Within ML-r²SCAN, Mg3Ir4Al7 (space group C2/m, #12) is found to have a predicted band-gap energy of 0.00 eV.